# Values estimated by a neural network for possibly hypothetical materials (not calculations)

Task: estimate the ML-r2SCAN+rVV10 result for Ca2MnTe (Pnma).
Answer: K_0 36.3 GPa

Task: estimate the ML-r2SCAN result for TaZrB₄ (R3̄m).
Answer: K_0 276 GPa

Q: What does ML-r2SCAN give for Mo₅Ga₅Ta₅Dy₂C₃ (R3̄)?
A: The K_0 is 184 GPa.

Task: estimate the ML-r2SCAN result for Au₄Co₄ZnAl₁₅Zr₂Y₆ (P6̄m2).
Answer: K_0 110 GPa

Task: estimate the ML-r2SCAN result for NbMn₃Ta₄Si₄ (P1).
Answer: K_0 198 GPa

Task: estimate the ML-r2SCAN+rVV10 result for IrPtBr₇ (Pnma).
Answer: K_0 19.5 GPa

Q: What does ML-r2SCAN+rVV10 give for VCd28Cu3Te24S8 (P1)?
A: The K_0 is 46.0 GPa.

Task: estimate the ML-r2SCAN result for CrLaHgO₄F₃ (Cc).
Answer: K_0 51.7 GPa

Q: What does ML-r2SCAN give for Al₃ThC₃ (P6₃/mmc)?
A: The K_0 is 170 GPa.

Q: What does ML-r2SCAN+rVV10 give for BiIn₂Na₂N (Cm)?
A: The K_0 is 34.0 GPa.

Q: What does ML-r2SCAN give for Gd₂KSe₆ (Immm)?
A: The K_0 is 40.1 GPa.

Task: estimate the ML-r2SCAN result for TaBiCaO₆ (P3̄1c).
Answer: K_0 98 GPa